Rough figures, taken from calculations and perturbed at random

monoclinic HfO2, La replacing a Hf atom next to Zr on the Hf site
functional: approximate HSE06
0/-1 ionization level above the VBM: 1.15 eV

Hf0.5Zr0.5O2 in hafnia's polar orthorhombic form, with Hf and Zr in alternate (001) planes, single Sr atom replacing Hf directly beside a single O vacancy
functional: approximate HSE06
ε(-2/-4) above the valence band maximum: 4.71 eV

β-Ga2O3, Ca on Ga's site next to Ge on Ga's site
functional: approximate HSE06
transition level above valence band (+1/0): 0.18 eV

monoclinic ZrO2, N occupying one O site next to Cl at a site normally held by O
functional: approximate HSE06
remark: Cl_O–N_O(+5) may not be converged
transition level above valence band (+5/+3): 1.37 eV

4H-SiC, H_i defect immediately neighbouring the H interstitial
functional: approximate HSE06
transition level above valence band (+2/0): 0.64 eV

α-Al2O3, O atom at an interstitial site
functional: approximate HSE06
(+1/0) level measured from the valence band maximum: 1.63 eV